Surrogate-model predictions

{"compound": "Zr2Ni(101) on Cu(100)", "method": "surrogate r²SCAN+rVV10", "ideal work of separation [J m⁻²]": 3.46}
{"compound": "CsICl2(01-12) on TiO2(101) (P42/mnm)", "method": "surrogate r²SCAN+rVV10", "ideal work of separation [J m⁻²]": 0.35}
{"compound": "LaCrO3(001) on Sb2S3(100)", "method": "surrogate r²SCAN+rVV10", "ideal work of separation [J m⁻²]": 0.57}
{"compound": "Mo(110)/4H-type SiC(11−20) interface", "method": "surrogate r²SCAN+rVV10", "remark": "this method failed its lab check", "ideal work of separation [J m⁻²]": 4.11}
{"compound": "LuIr2(111) on InSb(111)A", "method": "surrogate r²SCAN+rVV10", "remark": "this method failed a lab check: work of separation", "ideal work of separation [J m⁻²]": 2.53}
{"compound": "Pnma Cr3C2(100) on Fm-3m Fe3Al(100)", "method": "surrogate r²SCAN+rVV10", "ideal work of separation [J m⁻²]": 5.22}
{"compound": "V3B2(100) on WC(10-10)", "method": "surrogate r²SCAN+rVV10", "ideal work of separation [J m⁻²]": 6.13}
{"compound": "LiPd(0001) on MnIr(110)", "method": "surrogate r²SCAN+rVV10", "ideal work of separation [J m⁻²]": 3.72}
{"compound": "TiC(100) on Nb2Se(100)", "method": "surrogate r²SCAN+rVV10", "ideal work of separation [J m⁻²]": 1.95}
{"compound": "KMgF3(110) on Ag2SO4(011)", "method": "surrogate r²SCAN+rVV10", "ideal work of separation [J m⁻²]": 0.89}
{"compound": "TiIr3(100) on Nb(110)", "method": "surrogate r²SCAN+rVV10", "ideal work of separation [J m⁻²]": 5.97}
{"compound": "Ti3O(10-11) on TaAs2(20-1)", "method": "surrogate r²SCAN+rVV10", "ideal work of separation [J m⁻²]": 3.45}